Machine-learning estimates, not calculations

With ML-HSE06, we obtain for a complex of the Cu_i defect and one Li atom in place of a host Si atom at nearest-neighbour separation in α-quartz SiO2 [P3221] a binding energy (attraction positive) for Li_Si(-3) + Cu_i(+1) → Li_Si–Cu_i(-2) of 3.71 eV.

With ML-estimated HSE06, we obtain for La on the Zr site paired with a C atom at an interstitial site in HfZrO4 [Pc] (an ordered alloy) a binding energy associated with La_Zr(-1) + C_i(+4) → La_Zr–C_i(+3) of 1.02 eV.